Approximate values from a learned model for known or invented materials (not first-principles results)

Task: estimate the ML-r2SCAN+rVV10 result for bilayer HfTiSe4 (remark: this method failed a lab check).
Answer: separation work 0.306 J m⁻²

Task: estimate the ML-r2SCAN+rVV10 result for bilayer WIrCl5 (remark: this method failed a lab check).
Answer: separation work 0.226 J m⁻²

Q: What does ML-r2SCAN+rVV10 give for bilayer SiFeSe4 (remark: this method failed a lab check)?
A: The separation work is 0.307 J m⁻².

Task: estimate the ML-r2SCAN+rVV10 result for bilayer TaSe2O2 (remark: this method failed a lab check).
Answer: separation work 0.327 J m⁻²

Q: What does ML-r2SCAN+rVV10 give for bilayer Lu3Se4 (remark: this method failed a lab check)?
A: The separation work is 0.307 J m⁻².

Q: What does ML-r2SCAN+rVV10 give for bilayer SnSb2Te2S2 (remark: this method failed a lab check)?
A: The separation work is 0.311 J m⁻².

Q: What does ML-r2SCAN+rVV10 give for bilayer InSe (remark: this method failed a lab check)?
A: The separation work is 0.240 J m⁻².

Q: What does ML-r2SCAN+rVV10 give for bilayer Lu2Te2S (remark: this method failed a lab check)?
A: The separation work is 0.283 J m⁻².

Task: estimate the ML-r2SCAN+rVV10 result for bilayer SnTe2 (remark: this method failed a lab check).
Answer: separation work 0.323 J m⁻²

Q: What does ML-r2SCAN+rVV10 give for bilayer Hf2AsSe2 (remark: this method failed a lab check)?
A: The separation work is 0.339 J m⁻².

Task: estimate the ML-r2SCAN+rVV10 result for bilayer TaSe3 (remark: this method failed a lab check).
Answer: separation work 0.381 J m⁻²

Task: estimate the ML-r2SCAN+rVV10 result for bilayer WS2 (remark: this method failed a lab check).
Answer: separation work 0.344 J m⁻²

Q: What does ML-r2SCAN+rVV10 give for bilayer PTeO4(OH) (remark: this method failed a lab check)?
A: The separation work is 0.359 J m⁻².

Task: estimate the ML-r2SCAN+rVV10 result for bilayer CrSiS3 (remark: this method failed a lab check).
Answer: separation work 0.270 J m⁻²

Q: What does ML-r2SCAN+rVV10 give for bilayer PdSe (remark: this method failed a lab check)?
A: The separation work is 0.573 J m⁻².

Task: estimate the ML-r2SCAN+rVV10 result for bilayer GeAs2 (remark: this method failed a lab check).
Answer: separation work 0.319 J m⁻²